* Sc<sub>2</sub>Ba<sub>2</sub>Si<sub>2</sub>O (I4/mmm, no. 139): ML-DFT (r2SCAN) K/μ 1.4
* Ir13Ga5 (C2/m): ML-DFT (r2SCAN) K/μ 2.4